Estimates from a network trained on simulations for real and hypothetical materials:

When Ag4 B3 Ga1 La2 (space group P-4m2) is calculated with ML-r2SCAN, the RMS Fermi velocity is 4.86 ×10⁵ m/s.
When Fe1 Pa1 Si1 (space group Pnma) is calculated with ML-r2SCAN, the RMS Fermi velocity is 1.76 ×10⁵ m/s.
We ran ML-r2SCAN on Ag2 Cu1 Ir16 Pd8 V6 (space group P1) and found that its RMS Fermi velocity is 2.83 ×10⁵ m/s.
We ran ML-r2SCAN+rVV10 on Ba12AgHgRh2 (space group P-3m1) and found that its RMS Fermi velocity is 2.69 ×10⁵ m/s.
When Hf15MnSn4Rh4 (space group I4mm) is calculated with ML-r2SCAN, the RMS Fermi velocity is 2.87 ×10⁵ m/s.
We ran ML-r2SCAN on Ge1 Nb2 Sc2 Si1 (space group Pmc21) and found that its RMS Fermi velocity is 2.86 ×10⁵ m/s.
When UFe6Ga6 (space group P-4m2) is calculated with ML-r2SCAN, the RMS Fermi velocity is 2.46 ×10⁵ m/s.
When Al5 Ba4 Zn3 (space group P-6m2) is calculated with ML-r2SCAN, the RMS Fermi velocity is 4.30 ×10⁵ m/s.
When Ag1 Ge4 Ni3 Y2 (space group P-4m2) is calculated with ML-r2SCAN, the RMS Fermi velocity is 6.08 ×10⁵ m/s.
When Cr1 Ga1 Mn1 W1 (space group F-43m) is calculated with ML-r2SCAN, the RMS Fermi velocity is 2.71 ×10⁵ m/s.
We ran ML-r2SCAN on Ag1 Au7 La2 (space group P-4m2) and found that its RMS Fermi velocity is 5.65 ×10⁵ m/s.
When Al1 In1 S2 (space group I4/mcm) is calculated with ML-r2SCAN, the RMS Fermi velocity is 4.12 ×10⁵ m/s.
When Al1 Ga1 La1 Ni4 Sn1 (space group P4mm) is calculated with ML-r2SCAN, the RMS Fermi velocity is 4.29 ×10⁵ m/s.
When Cr2Zn4Pt3 (space group C2/m) is calculated with ML-r2SCAN, the RMS Fermi velocity is 4.67 ×10⁵ m/s.
We ran ML-r2SCAN on Mg3RhAg (space group Cmcm) and found that its RMS Fermi velocity is 7.46 ×10⁵ m/s.
We ran ML-r2SCAN on Pd2 Ta1 Ti2 (space group R-3m) and found that its RMS Fermi velocity is 3.07 ×10⁵ m/s.
When RuMo4 (space group C2/m) is calculated with ML-r2SCAN, the RMS Fermi velocity is 6.10 ×10⁵ m/s.
We ran ML-r2SCAN on Cu2 Ga5 Sc4 (space group P2/m) and found that its RMS Fermi velocity is 4.35 ×10⁵ m/s.
When Au8 Cu15 Ge2 Ir15 (space group P-3m1) is calculated with ML-r2SCAN, the RMS Fermi velocity is 4.69 ×10⁵ m/s.
We ran ML-r2SCAN on Al3 Ge1 (space group Pnma) and found that its RMS Fermi velocity is 10.1 ×10⁵ m/s.
We ran ML-r2SCAN on Al1 P2 Ru5 Zn2 (space group P4/mbm) and found that its RMS Fermi velocity is 3.88 ×10⁵ m/s.
When Ag3 Ba4 Zn1 (space group P4/mmm) is calculated with ML-r2SCAN, the RMS Fermi velocity is 4.95 ×10⁵ m/s.
When Ag3 Pt1 Sc4 (space group Cmm2) is calculated with ML-r2SCAN, the RMS Fermi velocity is 3.34 ×10⁵ m/s.
We ran ML-r2SCAN on Pd1 Si1 Sr1 (space group Cmcm) and found that its RMS Fermi velocity is 5.36 ×10⁵ m/s.